Machine-learning estimates, not calculations

Task: estimate the ML-predicted r2SCAN+rVV10 result for CoSi₂(110) (Fm3̄m)/HfSiO₄(101) (I4₁/amd) (remark: this method failed a lab check: work of separation).
Answer: W_sep 1 J/m2

Task: estimate the ML-predicted r2SCAN+rVV10 result for YMg(110) (Pm3̄m)/BaTiO₃(100) (P4mm) (remark: this method failed a lab check: work of separation).
Answer: W_sep 2.4 J/m2

Task: estimate the ML-predicted r2SCAN+rVV10 result for RuAl(110) bonded to Li₂O(111) (remark: this method failed a lab check: a work of adhesion's change between two substrates).
Answer: W_sep 0.7 J/m2

Q: What does ML-predicted r2SCAN+rVV10 give for YGe₃(010) (Cmcm)/Cu₂ZnSnS₄(100) (I4̄) (remark: this method failed a lab check: work of separation)?
A: The W_sep is 2.3 J/m2.